| Crystal | Space group | Method | Estimated VBM–CBM gap [eV] |
|---|---|---|---|
| monoclinic K2AlMn2Si2H10 | C2/m, monoclinic | ML-HSE06 hybrid DFT | 2.0 |
| rhombohedral LaBi(BF4)6 | R-3, rhombohedral | ML-HSE06 hybrid DFT | 8.3 |
| rhombohedral lithium manganese telluride Li2Mn2Te3 | R-3m, rhombohedral | ML-HSE06+D3 | 2.0 |
| tetragonal strontium hafnium fluoride Sr2HfF8 | P-4n2, tetragonal | ML-G0W0 with spin-orbit coupling | 11.2 |
| C8H11N3O6S | P-1 | ML-HSE06 hybrid DFT | 4.0 |
| tetragonal KReO2F4 | P-42_1m, tetragonal | ML-HSE06 hybrid DFT | 5.1 |
| orthorhombic zinc tin oxide ZnSn2O5 | Cmcm, orthorhombic | ML-DD-r2SCANH with spin-orbit coupling | 3.9 |
| orthorhombic Ca-Ga-Bi compound Ca4GaBi | Cmmm, orthorhombic | ML-HSE06 hybrid DFT | 0.0 |
| C9H12S2O5 | P21 | ML-HSE06 hybrid DFT | 4.6 |
| monoclinic Ca6BiSb2P | P2_1/c, monoclinic | ML-HSE06 hybrid DFT | 1.4 |
| orthorhombic K2H(CH2) | Pnna, orthorhombic | ML-HSE06 hybrid DFT | 0.2 |
| monoclinic Sr4Hf3TiTe6Se6 | Pc, monoclinic | ML-G0W0 with spin-orbit coupling | 0.8 |
| glaserite-type K3YbV2O8 | - | ML-HSE06 hybrid DFT | 4.5 |
| orthorhombic lanthanum yttrium telluride LaYTe3 | Cmcm, orthorhombic | ML-HSE06 hybrid DFT | 0.5 |
| InNbBr6 | P312 | ML-HSE06 hybrid DFT | 1.1 |
| hexagonal SrInCl2O | P6_3/m, hexagonal | ML-DD-r2SCANH with spin-orbit coupling | 4.5 |